These calculated values have been blurred a little, so none is exact

We ran approximate hybrid DFT (HSE06) on C on O's site next to a vacancy of O in HfO2 (space group Pca21) and found that its pairing energy ((C_{O}–V_{O}) (q = 0) formed from C_{O} (q = -2) + V_{O} (q = +2), isolated defects minus complex) is 1.87 eV.